Machine-learning estimates for possibly hypothetical materials

Zn2MnO4 in Fd-3m, No. 227 was studied in ML-DFT (r2SCAN), where its mean field temperature equals 86 K. Ba2Ag2NiO2Se2 in I4/mmm, No. 139 was studied in ML-DFT (r2SCAN), where its hole mass (along c) equals 2.7 m_e.